Machine-learning estimates, not calculations

Q: What does ML-estimated HSE06 give for the nearest-neighbour configuration of substitutional Sr on the Cu site and the As-on-O substitution in cuprite Cu2O?
A: The binding energy when E_F lies at the valence band's top is 0.12 eV.

Task: estimate the estimated HSE06 result for Ge on Mo's site next to O on S's site in bulk 2H-MoS2.
Answer: binding energy for all-neutral constituents 0.12 eV

Q: What does ML-HSE06 give for hafnium replacing a silicon atom paired with an extra, interstitial chlorine atom in diamond cubic Si (Fd-3m)?
A: The reaction energy gain for Hf_Si(0) + Cl_i(+1) → Hf_Si–Cl_i(+1) is 0.51 eV.

Q: What does ML-predicted HSE06 give for B on Hf's site next to Ta on Hf's site in monoclinic HfO2?
A: The binding energy, neutral complex from neutral partners is 4.09 eV.

Task: estimate the ML-r2SCAN result for Pd migration by the interstitial mechanism in CdTe (F-43m) (zinc-blende, charge 0).
Answer: migration barrier 0.48 eV

Q: What does estimated HSE06 give for the Y_W-Mn_i complex in 2H-WS2 (P63/mmc)?
A: The charge-neutral pair binding energy is 3.34 eV.

Task: estimate the surrogate HSE06 result for Sn_Zn bound to a nearest-neighbour Zn vacancy in charge state 0 in zinc-blende ZnTe.
Answer: kinetic barrier to long-range diffusion 1.59 eV

Task: estimate the estimated r2SCAN result for the +3 state of interstitially diffusing Nb in zinc-blende GaP.
Answer: migration energy 1.68 eV

Q: What does surrogate HSE06 give for a nearest-neighbor pair of Se replacing a C atom and F replacing a C atom in 4H-SiC?
A: The binding energy with the Fermi level at mid-gap is 0.24 eV.

Q: What does ML-HSE06 give for the 1NN complex of Ca at a site normally held by Hf with S on the O sublattice in Hf0.5Zr0.5O2 in hafnia's polar orthorhombic form, with Hf and Zr in alternate (001) planes (remark: shallow levels aren't counted)?
A: The +4/+2 ionization level above the VBM is 1.49 eV.

Q: What does estimated r²SCAN give for diffusion of interstitial vanadium in wurtzite zinc oxide (net charge +4)?
A: The migration barrier is 1.38 eV.

Q: What does estimated r2SCAN give for migration of interstitial Nb in ZrO2 (P42/nmc) (tetragonal, charge +5)?
A: The migration barrier is 2.84 eV.

Q: What does surrogate HSE06 give for Sr on Al's site next to Zn on Al's site in θ-Al2O3 (C2/m) (remark: shallow levels aren't counted)?
A: The 0/-1 thermodynamic level (from VBM) is 1.24 eV.

Q: What does estimated HSE06 give for Ba substituting for Ti in the first coordination shell of As on the Sr sublattice in tetragonal SrTiO3 (I4/mcm) (remark: shallow levels aren't counted)?
A: The ε(+2/+1) − E_V is 1.15 eV.

Task: estimate the estimated HSE06 result for the first-neighbour pair formed by an extra F atom between lattice sites and interstitial Mn in bixbyite Y2O3 (remark: shallow levels aren't counted).
Answer: -1/-2 transition level relative to the CBM (downward) 0.33 eV

Task: estimate the surrogate r2SCAN result for interstitial Sr atoms [+2] in BN (hexagonal).
Answer: migration barrier 0.54 eV

Q: What does ML-predicted HSE06 give for the Cl_O substitutional defect immediately neighbouring the Lu-on-Si substitution in Si2N2O (Cmc21) (remark: shallow levels aren't counted)?
A: The ε(+1/0) measured down from the conduction band edge is 5.79 eV.

Task: estimate the ML-estimated HSE06 result for the nearest-neighbour pair of substitutional Ca on the Ti site and the Ag_Ti substitutional defect in anatase (TiO2) (remark: shallow levels aren't counted).
Answer: location of ε(0/-1) above the valence band edge 1.11 eV

Q: What does ML-predicted HSE06 give for a complex of Sc on the Ga site and interstitial Cr in β-Ga2O3 (remark: shallow levels aren't counted)?
A: The transition level above valence band (+1/0) is 3.76 eV.

Task: estimate the ML-estimated HSE06 result for the Bi_Ge-Pd_Ge complex in germanium (remark: shallow levels aren't counted).
Answer: transition level above valence band (+1/0) 0.15 eV

Q: What does surrogate r2SCAN give for interstitial Si [+2] in LiTaO3 (R3c) (rhombohedral)?
A: The migration energy is 1.48 eV.

Q: What does estimated HSE06 give for the Sn-on-Si substitution as a nearest neighbour of the Re_Si substitutional defect in α-quartz SiO2 (P3221)?
A: The binding energy associated with Re_Si(+3) + Sn_Si(0) → Re_Si–Sn_Si(+3) is -0.19 eV.

Q: What does ML-estimated HSE06 give for the N monovacancy directly beside the V_N defect in wurtzite AlN?
A: The neutral binding energy is 1.03 eV.

Q: What does estimated r2SCAN give for migration of the vanadium interstitial in rhombohedral LaAlO₃ (R3̄c) (+2 charge state)?
A: The migration barrier is 1.95 eV.